# Predictions of a model fitted to DFT for materials that may not exist

With ML-r2SCAN with HSE06 band edges, we obtain for a HfGa2 contact on 3C-SiC(100) (remark: this method failed a lab check) an n-type Schottky barrier of 0.5 eV.
Calculations on Nb9Co3Se6S (space group Pm, No. 6) with ML-r2SCAN meta-GGA yield a modulus of elasticity in shear of 51 GPa.
Calculations on amorphous Nb52Si40Al8 oxynitride with 43% N with ML-r2SCAN+rVV10 (remark: a learned potential made the glass) yield a ρ of 4.2 g/cc.
Calculations on GdZnHAu2O5 (space group Pnma, No. 62) with ML-r2SCAN meta-GGA yield an effective mass of electrons of 0.9 mₑ.
With ML-r2SCAN meta-GGA, we obtain for Np2MgPt2 (space group P4/mbm, No. 127) an intraband plasma frequency of 2.3 eV.
Calculations on (PF4)(BF4) (space group Pbcm, No. 57) with ML-r2SCAN+rVV10 yield a ΔHf of -2.9 eV per atom.
Calculations on Mg2ZrSiSe6 (space group Pnma, No. 62) with ML-r2SCAN+rVV10 yield a mh of 1.1 mₑ.
With ML-r2SCAN meta-GGA, we obtain for Li in Pd at 700 K a Gibbs free energy of grain boundary segregation of 0.0 eV.
Calculations on LiF(110) with an Al3Sc(111) overlayer with ML-r2SCAN+rVV10 with HSE06 band edges yield an n-type Schottky barrier of 5.0 eV.
Calculations on Cu and Ta on each other's sites in Ta3Cu (space group Pm-3n) (charge: 0) with ML-r2SCAN meta-GGA yield a site-exchange energy for two neighboring atoms of 0.4 eV.
Calculations on Hg2HfF6 (space group P-31m, No. 162) with ML-r2SCAN+rVV10 yield a ΔHf of -2.8 eV per atom.
Calculations on a Mn dopant on an Ag site (Mn_Ag) in Ba2Ag2Se3 (space group C2/m, No. 12) with ML-HSE06 hybrid DFT (remark: further charges may be stable) yield a trap level Et − Ev (0/−) of 1.9 eV.
With ML-r2SCAN+rVV10, we obtain for RbP (space group P212121) (remark: without LO-TO splitting) a highest-frequency Γ mode without LO–TO splitting of 378 cm⁻¹.
With ML-r2SCAN meta-GGA, we obtain for ZrNbMo (space group Imma, No. 74) a ΔHf of -0.1 eV per atom.
Calculations on the (112) surface of SrCa2Cu2OSi3 (space group Cmcm, No. 63) with ML-DFT-LDA yield an E_vac − EF of 3.5 eV.
With ML-r2SCAN+rVV10, we obtain for Ag(SeO3)Cl (space group P-1, No. 2) a modulus of elasticity in shear of 8 GPa.